LiIr4Al3 in I4/mmm, (001) surface; ML-RPBE; RPBE E$_{ad}$(OOH): 2.84 eV
(100)-oriented CoRh$_{64}$ surface in P$\bar{4}$3m; ML-r²SCAN; ΔE_O* (r2SCAN): 0.01 eV